Estimated by a model fitted to DFT

ML-predicted r2SCAN+rVV10 run on Fm-3m Ir(111) on F-43m GaAs(111)A (remark: this method failed a lab check: work of separation) finished: W_sep = 2.26 J/m^2
ML-predicted r2SCAN+rVV10 run on hexagonal ruthenium(10-11) on orthorhombic hafnium monosilicide (110) finished: W_sep = 4.61 J/m^2
ML-predicted r2SCAN+rVV10 run on orthorhombic dicobalt silicide (100) on triclinic magnesium pyrovanadate (001) (remark: this method failed a lab check: work of separation) finished: W_sep = 1.78 J/m^2
ML-predicted r2SCAN+rVV10 run on cubic titanium nitride (100) on tetragonal ditantalum boride (001) finished: W_sep = 3.64 J/m^2
ML-predicted r2SCAN+rVV10 run on tetragonal lithium hydroxide (001) on orthorhombic Sr2SnS4(100) finished: W_sep = 0.44 J/m^2
ML-predicted r2SCAN+rVV10 run on cubic scandium dodecaboride (111) on monoclinic calcium dialuminate (100) (remark: this method failed a lab check: work of separation) finished: W_sep = 1.41 J/m^2
ML-predicted r2SCAN+rVV10 run on rhombohedral indium fluoride (10-14) on orthorhombic potassium trisulfide (100) finished: W_sep = 1.34 J/m^2
ML-predicted r2SCAN+rVV10 run on orthorhombic ruthenium diboride (100) on cubic palladium(110) finished: W_sep = 4.33 J/m^2
ML-predicted r2SCAN+rVV10 run on cubic cesium hexachloroplatinate (100) on orthorhombic Y3TaO7(010) finished: W_sep = 0.56 J/m^2
ML-predicted r2SCAN+rVV10 run on rhombohedral CaSnF6(01-12) on tetragonal Na2HgO2(001) finished: W_sep = 0.29 J/m^2
ML-predicted r2SCAN+rVV10 run on hexagonal Zr3Al3C5(0001) on cubic BaMoO3(100) finished: W_sep = 2.74 J/m^2
ML-predicted r2SCAN+rVV10 run on sodium(110) on monoclinic tungsten trioxide-structured tungsten trioxide (010) (remark: this method failed a lab check: a work of adhesion's change between two substrates) finished: W_sep = 1.69 J/m^2
ML-predicted r2SCAN+rVV10 run on cubic TbMg(110) on cubic ruthenium aluminide (110) finished: W_sep = 3.25 J/m^2
ML-predicted r2SCAN+rVV10 run on Cmmm Ta5B6(010) on Pnma Co2Si(001) finished: W_sep = 4.95 J/m^2
ML-predicted r2SCAN+rVV10 run on hexagonal tungsten diboride (0001) on orthorhombic tungsten diphosphide (010) finished: W_sep = 3.74 J/m^2
ML-predicted r2SCAN+rVV10 run on Pm-3m KMgF3(110) on I4/mmm Tb2O2Te(103) finished: W_sep = 0.93 J/m^2
ML-predicted r2SCAN+rVV10 run on cubic copper vanadium selenide (100) on cubic VFeSb(100) finished: W_sep = 1.9 J/m^2
ML-predicted r2SCAN+rVV10 run on tetragonal NbGa3(001) on tetragonal NbPd3(001) finished: W_sep = 4.89 J/m^2
ML-predicted r2SCAN+rVV10 run on cubic barium fluoride (110) on tetragonal lanthanum copper oxyselenide (100) finished: W_sep = 0.71 J/m^2
ML-predicted r2SCAN+rVV10 run on tantalum(110) on γ-LiAlO2-structured lithium aluminate (100) (remark: this method failed a lab check: a work of adhesion's change between two substrates) finished: W_sep = 1.21 J/m^2
ML-predicted r2SCAN+rVV10 run on hexagonal NdGa2(10-12) on tetragonal trinickel phosphide (110) finished: W_sep = 2.58 J/m^2
ML-predicted r2SCAN+rVV10 run on hexagonal Pm(0001) on orthorhombic zirconium monosilicide (111) finished: W_sep = 2.58 J/m^2
ML-predicted r2SCAN+rVV10 run on iridium(111) on SnO2-ended cubic perovskite-structured barium stannate (001) (remark: this method failed a lab check: a work of adhesion's change between two substrates) finished: W_sep = 2.11 J/m^2
ML-predicted r2SCAN+rVV10 run on I4/mmm Rb2HgO2(001) on Pnma LaYO3(100) finished: W_sep = 0.31 J/m^2
ML-predicted r2SCAN+rVV10 run on cubic YMg(100) on orthorhombic Y4C5(010) finished: W_sep = 2.97 J/m^2
ML-predicted r2SCAN+rVV10 run on C2/m Ni3Sn4(100) on I-42d AgAlSe2(110) (remark: this method failed a lab check: work of separation) finished: W_sep = 1.39 J/m^2
ML-predicted r2SCAN+rVV10 run on titanium aluminide (101) on Mo-ended rhombohedral MoB2-structured molybdenum diboride (0001) (remark: this method has passed no lab check, and failed one on pairs that react) finished: W_sep = 4.27 J/m^2
ML-predicted r2SCAN+rVV10 run on cobalt(0001) on wurtzite-structured aluminum nitride (11−20) (remark: this method failed its lab check) finished: W_sep = 2.25 J/m^2
ML-predicted r2SCAN+rVV10 run on Zn(0001) on Al-ended Ti2AlN(0001) (211 MAX structure) (remark: this method has passed no lab check, and failed one on pairs that react) finished: W_sep = 1.56 J/m^2
ML-predicted r2SCAN+rVV10 run on beryllium(0001) on β-YF3-structured yttrium fluoride (111) (remark: this method failed a lab check: a work of adhesion's change between two substrates) finished: W_sep = 0.51 J/m^2
ML-predicted r2SCAN+rVV10 run on P63/mmc Ti2GaC(0001) on P42/nmc ZrO2(100) (remark: this method failed a lab check: work of separation) finished: W_sep = 2.57 J/m^2
ML-predicted r2SCAN+rVV10 run on Mg(0001) on LaScO3(100) (orthorhombic perovskite structure) (remark: this method failed a lab check: a work of adhesion's change between two substrates) finished: W_sep = 1.01 J/m^2